- As1 P3 Si2 Zn2 [#5], substitutional Nb impurity at the Si site: ML-DD-RSH-CAM (remark: further charges may be stable) charge-state transition level (0/+1) referenced to the VBM 0.54 eV
- O10 Sc2 Se3 [#14], substitutional F impurity at the O site: ML-hybrid DFT (HSE06) (remark: further charges may be stable) charge-state transition level (0/+1) referenced to the VBM 2.71 eV
- Ag2HgGeS4 [Pc], La on Hg's site: ML-DD-RSH-CAM (remark: further charges may be stable) charge-state transition level (0/+1) referenced to the VBM 1.94 eV
- ZnGeAs₂ (zinc germanium diarsenide) [#122], substitutional vanadium impurity at the Ge site: ML-hybrid DFT (HSE06) (remark: further charges may be stable) charge-state transition level (0/+1) referenced to the VBM 0.01 eV
- BaSc2S4 [Pnma], S vacancy: ML-DD-RSH-CAM (remark: further charges may be stable) charge-state transition level (0/+1) referenced to the VBM 2.57 eV
- CaPdP2O7 [Imma], La on Ca's site: ML-DD-RSH-CAM (remark: further charges may be stable) charge-state transition level (0/+1) referenced to the VBM 3.44 eV
- As3 Ga5 Li2 S1 Se4 Zn1 [#143], As on the Ga site: ML-hybrid DFT (HSE06) (remark: further charges may be stable) charge-state transition level (0/+1) referenced to the VBM 0.94 eV
- AgAuTeS3 [P21/c], Au on Te's site: ML-r2SCAN+rVV10 with HSE06 band edges (remark: further charges may be stable) charge-state transition level (0/+1) referenced to the VBM 0.32 eV
- GeS [R3m], S on Ge's site: ML-r2SCAN+rVV10 with HSE06 band edges (remark: further charges may be stable) charge-state transition level (0/+1) referenced to the VBM 0.01 eV
- O5 S2 Sm2 Ti2 [#139], H at an interstitial site: ML-hybrid DFT (HSE06) (remark: further charges may be stable; 4f levels left out) charge-state transition level (0/+1) referenced to the VBM 1.99 eV
- Na5SrNbP4 [Cc], P on Nb's site: ML-hybrid DFT (HSE06) (remark: further charges may be stable) charge-state transition level (0/+1) referenced to the VBM 0.58 eV
- Ba2In5P5 [Pnma], Se on P's site: ML-hybrid DFT (HSE06) (remark: further charges may be stable) charge-state transition level (0/+1) referenced to the VBM 0.85 eV
- Al1 O4 Rb1 Si1 [#33], substitutional Ga impurity at the Si site: ML-hybrid DFT (HSE06) (remark: further charges may be stable) charge-state transition level (0/+1) referenced to the VBM 0.42 eV
- S2Sb [Pnma], Sb vacancy: ML-r2SCAN with HSE06 band edges (remark: further charges may be stable) charge-state transition level (0/+1) referenced to the VBM 0.40 eV
- Bi2Si3O9 [P63/m], Pb on Bi's site: ML-hybrid DFT (HSE06) (remark: further charges may be stable) charge-state transition level (0/+1) referenced to the VBM 0.71 eV
- Al2 B2 Ba1 O7 [#155], substitutional Si impurity at the B site: ML-hybrid DFT (HSE06) (remark: further charges may be stable) charge-state transition level (0/+1) referenced to the VBM 3.21 eV